Machine-learning estimates, not calculations

1. zinc-blende AlAs (No. 216), complex formed by an As-site vacancy and a Ta atom occupying an Al lattice site: ML-hybrid DFT (HSE06) pairing energy (> 0 is attractive) for neutral defects 1.66 eV
2. wurtzite AlN, complex formed by an Y atom occupying an Al lattice site and a Mn atom occupying an Al lattice site: ML-hybrid DFT (HSE06) pairing energy (> 0 is attractive) for Mn_{Al}²⁺ + Y_{Al}⁰ -> (Mn_{Al}–Y_{Al})²⁺ 0.17 eV
3. m-HfO₂, complex formed by a Co interstitial defect and an O-site vacancy: surrogate hybrid DFT (HSE06) pairing energy (> 0 is attractive) for V_{O}⁰ + Coᵢ⁺ -> (V_{O}–Coᵢ)⁺ 1.16 eV
4. wurtzite ZnO (P63mc), Hf on Zn's site next to Si on Zn's site: surrogate hybrid DFT (HSE06) pairing energy (> 0 is attractive) for neutral defects -1.28 eV
5. 4H-SiC (No. 186), complex formed by a Si-site vacancy and a Nb atom occupying a C lattice site: surrogate hybrid DFT (HSE06) pairing energy (> 0 is attractive) for Nb_{C}⁺ + V_{Si}²⁻ -> (Nb_{C}–V_{Si})⁻ 5.42 eV
6. alpha-Al₂O₃, complex formed by a N interstitial defect and a Si atom occupying an Al lattice site: ML-hybrid DFT (HSE06) pairing energy (> 0 is attractive) for Fermi level at the conduction band minimum 0.52 eV
7. magnesium oxide (MgO) (No. 225), complex formed by a Sn atom occupying a Mg lattice site and a Sc atom occupying a Mg lattice site: ML-estimated hybrid DFT (HSE06) pairing energy (> 0 is attractive) for neutral defects 0.58 eV
8. wurtzite GaN, complex formed by a H interstitial defect and a Hf atom occupying a Ga lattice site: ML-estimated hybrid DFT (HSE06) pairing energy (> 0 is attractive) for Hf_{Ga}⁺ + Hᵢ⁻ -> (Hf_{Ga}–Hᵢ)⁰ 1.19 eV
9. zinc-blende GaAs, complex formed by a Se atom occupying an As lattice site and a Br atom occupying an As lattice site: ML-estimated hybrid DFT (HSE06) pairing energy (> 0 is attractive) for Fermi level in the middle of the gap -0.51 eV
10. zinc-blende Si₀.₅Ge₀.₅, complex formed by a Sb atom occupying a Si lattice site and a S atom occupying a Ge lattice site, an ordered alloy: surrogate hybrid DFT (HSE06) pairing energy (> 0 is attractive) for Fermi level at the conduction band minimum 1.1 eV
11. rutile GeO2 (P42/mnm), P on Ge's site next to interstitial Cr: surrogate hybrid DFT (HSE06) pairing energy (> 0 is attractive) for P_{Ge}⁺ + Crᵢ³⁺ -> (P_{Ge}–Crᵢ)⁴⁺ -0.81 eV
12. α-quartz SiO₂, complex formed by a Na interstitial defect and a Cr interstitial defect: ML-hybrid DFT (HSE06) pairing energy (> 0 is attractive) for Fermi level at the valence band maximum -1.62 eV
13. monoclinic ZrO₂, complex formed by a C interstitial defect and a Fe atom occupying a Zr lattice site: surrogate hybrid DFT (HSE06) pairing energy (> 0 is attractive) for Fe_{Zr}⁻ + Cᵢ³⁺ -> (Fe_{Zr}–Cᵢ)²⁺ 2.72 eV
14. CuAu-type In₀.₅Ga₀.₅As, complex formed by an Y atom occupying a Ga lattice site and a Cu atom occupying a Ga lattice site, an ordered alloy: ML-hybrid DFT (HSE06) pairing energy (> 0 is attractive) for Cu_{Ga}⁰ + Y_{Ga}⁰ -> (Cu_{Ga}–Y_{Ga})⁰ 0.12 eV
15. zircon-type HfSiO₄, complex formed by an Y atom occupying a Hf lattice site and a Cu atom occupying a Hf lattice site: estimated hybrid DFT (HSE06) pairing energy (> 0 is attractive) for Fermi level in the middle of the gap -0.62 eV
16. indium gallium zinc oxide (InGaZnO₄) (No. 10), complex formed by an In-site vacancy and a Hf atom occupying a Zn lattice site, an ordered alloy: estimated hybrid DFT (HSE06) pairing energy (> 0 is attractive) for Hf_{Zn}²⁺ + V_{In}³⁻ -> (Hf_{Zn}–V_{In})⁻ 2.07 eV
17. diamond cubic Si, complex formed by substitutional Ge and substitutional As: ML-estimated hybrid DFT (HSE06) pairing energy (> 0 is attractive) for As_{Si}⁺ + Ge_{Si}⁰ -> (As_{Si}–Ge_{Si})⁺ -0.01 eV
18. h-BN (P63/mmc), Na on B's site next to O on N's site: surrogate hybrid DFT (HSE06) pairing energy (> 0 is attractive) for Na_{B}⁰ + O_{N}⁺ -> (Na_{B}–O_{N})⁺ 2.57 eV
19. zinc-blende InP (F-43m), Se on P's site next to interstitial vanadium (V, which isn't a vacancy): surrogate hybrid DFT (HSE06) pairing energy (> 0 is attractive) for Se_{P}⁺ + vanadiumᵢ⁰ + e⁻ -> (Se_{P}–vanadiumᵢ)⁰ 0.23 eV
20. β-Si3N4 (P63/m), interstitial H next to interstitial K: ML-estimated hybrid DFT (HSE06) pairing energy (> 0 is attractive) for Hᵢ⁻ + Kᵢ⁺ -> (Hᵢ–Kᵢ)⁰ 1.24 eV
21. beta-Ga2O3 (C2/m), Hf on Ga's site next to interstitial Ni: estimated hybrid DFT (HSE06) pairing energy (> 0 is attractive) for Hf_{Ga}⁺ + Niᵢ²⁺ -> (Hf_{Ga}–Niᵢ)³⁺ -0.95 eV
22. cubic Y₂O₃, complex formed by an O-site vacancy and a P atom occupying an O lattice site: ML-estimated hybrid DFT (HSE06) pairing energy (> 0 is attractive) for neutral defects 2.22 eV
23. hexagonal La₂O₃, complex formed by a Li atom occupying a La lattice site and a Be atom occupying a La lattice site: ML-hybrid DFT (HSE06) pairing energy (> 0 is attractive) for Be_{La}⁺ + Li_{La}⁺ -> (Be_{La}–Li_{La})²⁺ 0.93 eV
24. 2H-WS₂ (No. 194), complex formed by an Y atom occupying a W lattice site and an O atom occupying a S lattice site: ML-hybrid DFT (HSE06) pairing energy (> 0 is attractive) for O_{S}⁰ + Y_{W}⁰ -> (O_{S}–Y_{W})⁰ 0.94 eV
25. Ge-I, complex formed by a vanadium interstitial defect and substitutional Ga: ML-hybrid DFT (HSE06) pairing energy (> 0 is attractive) for neutral defects 1.18 eV
26. Cu2O (Pn-3m), Si on O's site next to interstitial Cl: ML-estimated hybrid DFT (HSE06) pairing energy (> 0 is attractive) for Si_{O}⁰ + Clᵢ⁺ -> (Si_{O}–Clᵢ)⁺ 1.04 eV
27. 2H-MoS₂ (No. 194), complex formed by a Fe atom occupying a Mo lattice site and a C atom occupying a Mo lattice site: ML-predicted hybrid DFT (HSE06) pairing energy (> 0 is attractive) for C_{Mo}²⁻ + Fe_{Mo}⁰ -> (C_{Mo}–Fe_{Mo})²⁻ -0.06 eV
28. bixbyite In₂O₃, complex formed by a Li interstitial defect and an In-site vacancy: ML-estimated hybrid DFT (HSE06) pairing energy (> 0 is attractive) for Fermi level at the host's own trapped hole's level 0.11 eV
29. ordered Hf₀.₅Zr₀.₅O₂ (No. 7), complex formed by a Zr-site vacancy and a Mg atom occupying a Zr lattice site, an ordered alloy: ML-predicted hybrid DFT (HSE06) pairing energy (> 0 is attractive) for Mg_{Zr}²⁻ + V_{Zr}⁴⁻ -> (Mg_{Zr}–V_{Zr})⁶⁻ -0.88 eV
30. zinc-blende GaP (No. 216), complex formed by a Zr atom occupying a Ga lattice site and a Hf atom occupying a Ga lattice site: estimated hybrid DFT (HSE06) pairing energy (> 0 is attractive) for Hf_{Ga}⁺ + Zr_{Ga}⁻ -> (Hf_{Ga}–Zr_{Ga})⁰ 0.6 eV
31. zircon-type ZrSiO₄, complex formed by a Lu atom occupying a Zr lattice site and a Ca atom occupying a Zr lattice site: surrogate hybrid DFT (HSE06) pairing energy (> 0 is attractive) for Ca_{Zr}⁰ + Lu_{Zr}⁰ -> (Ca_{Zr}–Lu_{Zr})⁰ 0.54 eV
32. tetragonal SrTiO3 (I4/mcm), In on Sr's site next to P on Sr's site: ML-predicted hybrid DFT (HSE06) pairing energy (> 0 is attractive) for neutral defects 0.49 eV